Properties predicted by machine learning for real and hypothetical materials

Y-Mg-Ir compound Y₃MgIr₁₂ (space group No. 123) / ML-r2SCAN / plasma frequency 4.45 eV
Hf-Zr-Zn-Ga compound Hf₄Zr₇ZnGa₄ (space group No. 1) / ML-r2SCAN / plasma frequency 2.46 eV
La3Rh3Bi4 (space group I-43d) / ML-r2SCAN+rVV10 / plasma frequency 1.81 eV
Co2ZnAl (space group Fm-3m) / ML-r2SCAN / plasma frequency 4.56 eV
Mg2CrPt2 (space group C2) / ML-r2SCAN / plasma frequency 2.83 eV
Ca-Co-In compound Ca₄CoIn₂ (space group No. 12) / ML-r2SCAN / plasma frequency 2.24 eV
Ba-Bi-Rh-Au compound Ba₁₂BiRh₃Au₂ (space group No. 1) / ML-r2SCAN / plasma frequency 1.20 eV
Sr4Pd3P (space group Pmm2) / ML-r2SCAN / plasma frequency 2.32 eV
Fe2Rh9Ga (space group P4/mmm) / ML-r2SCAN / plasma frequency 4.05 eV
Ba16Rh3Au5 (space group Cm) / ML-r2SCAN / plasma frequency 1.38 eV
niobium carbide (Nb₅C₆) (space group No. 65) / ML-r2SCAN / plasma frequency 4.70 eV
lithium scandium silicide (LiScSi₂) (space group No. 63) / ML-r2SCAN / plasma frequency 3.25 eV